CoFeTi4S8 (space group P-1); ML-DFT (r2SCAN); free-carrier plasma frequency: 1.77 eV
monoclinic Fr2S5(10-1) surface (space group C2/m, No. 12), from the bulk band edges; ML-hybrid DFT (HSE06); IP: 4.71 eV
BiAlO3/Ba0.5Sr0.5TiO3 heterojunction, (001) orientation, at the in-plane lattice constant of KTa0.75Sb0.25O3; an ML model of a dielectric-dependent hybrid + SOC (remark: this method failed a lab check); CBO (Ba0.5Sr0.5TiO3 relative to BiAlO3): 0.24 eV
hexagonal Ga3AsP2 (space group P63mc, No. 186), P-on-Ga antisite; ML-hybrid DFT (HSE06) (remark: further charges may be stable); (+/0) CTL above the VBM: 1.00 eV
monoclinic Pb3Mn4DyBa4O24 (space group P21, No. 4); ML-DFT (r2SCAN) (remark: without LO-TO splitting); highest Γ-point phonon frequency: 841 cm⁻¹
AgMgPO4 (space group Pnma); ML-DFT (r2SCAN); static dielectric constant κ: 8.5
PtBi on β-Ga2O3(001); ML-DFT (r2SCAN); interfacial energy: 1.37 J m-2
BaS3 (space group P-421m), N on S's site; ML-r2SCAN+rVV10 with HSE06 band edges (remark: further charges may be stable); (0/-) CTL above the VBM: 1.75 eV